# Approximate values from a learned model for known or invented materials (not simulated directly)

## Y3Tm4P3S6 (P31m, trigonal)
ML-r2SCAN+rVV10 results
electron effective mass: 0.4 mₑ

## Cs3Cr7Co7Ni8O31 (P4122)
ML-r2SCAN+U results
electron effective mass: 8 mₑ